Estimates for ideal, clean interfaces

a Cmc21 rubidium trisulfide (100)/P21/m hafnium triselenide (001) junction was studied in surrogate r2SCAN+rVV10, where its ideal work of separation equals 0.26 J/m2.